Machine-learning estimates, not calculations

With ML-estimated HSE06, we obtain for the Cl-La pair (Cl_S–La_Mo) in 2H-molybdenum disulfide an association energy (energy cost of separating the pair) for E_F at the CBM of 0.44 eV.
With ML-HSE06, we obtain for the F-H pair (F_i–H_i) in diamond cubic silicon an association energy (energy cost of separating the pair) for (F_i–H_i)^{0} from F_i^{+} + H_i^{-} of 1.57 eV.
Calculations on Li on Al's site next to Ni on Al's site in wurtzite AlN in P63mc with ML-HSE06 yield an association energy (energy cost of separating the pair) for (Li_Al–Ni_Al)^{-} from Li_Al^{-} + Ni_Al^{0} of 0.44 eV.
With surrogate HSE06, we obtain for Mg on Al's site next to interstitial Cl in θ-Al2O3 in C2/m an association energy (energy cost of separating the pair) for (Mg_Al–Cl_i)^{2-} from Mg_Al^{-} + Cl_i^{-} of 0.06 eV.
Calculations on the Cu-Ga pair (Cu_i–Ga_i) in α-gallium nitride with ML-predicted HSE06 yield an association energy (energy cost of separating the pair) for (Cu_i–Ga_i)^{0} from Cu_i^{-} + Ga_i^{+} of 1.66 eV.
With ML-HSE06, we obtain for the Lu-O pair (Lu_Hf–O_i) in m-hafnium oxide an association energy (energy cost of separating the pair) for (Lu_Hf–O_i)^{2+} from Lu_Hf^{0} + O_i^{2+} of 0.68 eV.
Calculations on the Ba-Cl pair (Ba_Zn–Cl_O) in wurtzite zinc oxide with surrogate HSE06 yield an association energy (energy cost of separating the pair) for neutral pair from neutral constituents of 0.03 eV.
With ML-HSE06, we obtain for Mn on In's site next to Zn on In's site in bixbyite In2O3 in Ia-3 an association energy (energy cost of separating the pair) for neutral pair from neutral constituents of 1.24 eV.
With ML-predicted HSE06, we obtain for the In-Se pair (In_Ga–Se_O) in beta-gallium oxide an association energy (energy cost of separating the pair) for (In_Ga–Se_O)^{2+} from In_Ga^{0} + Se_O^{2+} of -0.08 eV.
With ML-predicted HSE06, we obtain for the F-Mn pair (F_i–Mn_i) in 4H-silicon carbide an association energy (energy cost of separating the pair) for E_F at the CBM of 0.56 eV.
With ML-estimated HSE06, we obtain for the C-Sb pair (C_O–Sb_Hf) in ordered Hf0.5Zr0.5O2 in Pc (ordered alloy phase) an association energy (energy cost of separating the pair) for E_F at the CBM of 0.02 eV.
Calculations on the B-Cu pair (B_Si–Cu_i) in alpha-quartz silica in P3_221 with ML-estimated HSE06 yield an association energy (energy cost of separating the pair) for E_F at the CBM of -0.35 eV.
Calculations on the vacancy-Cr pair (V_C–Cr_i) in diamond (carbon) with ML-predicted HSE06 yield an association energy (energy cost of separating the pair) for (V_C–Cr_i)^{2-} from V_C^{-} + Cr_i^{-} of 7.87 eV.
With ML-HSE06, we obtain for the B-Fe pair (B_Ga–Fe_i) in zinc-blende gallium arsenide an association energy (energy cost of separating the pair) for (B_Ga–Fe_i)^{0} from B_Ga^{0} + Fe_i^{0} of 0.12 eV.
With surrogate HSE06, we obtain for As on O's site next to Be on Zn's site in InGaZnO4 in P2/m (an ordered alloy) an association energy (energy cost of separating the pair) for E_F at midgap of 0.8 eV.
Calculations on the Mg-vacancy pair (Mg_B–V_N) in zinc-blende boron nitride with ML-predicted HSE06 yield an association energy (energy cost of separating the pair) for (Mg_B–V_N)^{+} from Mg_B^{-} + V_N^{2+} of 3.79 eV.